# A fitted model's guesses for real and hypothetical materials (not calculations)

- BaMnTa2O8 in #12: ML-r2SCAN+U and HSE06 highest polar longitudinal frequency 905 cm-1
- NiPF5 in P-1: ML-r2SCAN+U and HSE06 highest polar longitudinal frequency 856 cm-1